ML estimates for materials that may not exist

| crystal | symmetry | case | functional | IP [eV] |
|---|---|---|---|---|
| Mg2P4Sr3 | C2/m | (001) surface, from the bulk band edges | ML-r²SCAN+rVV10 | 3.0 |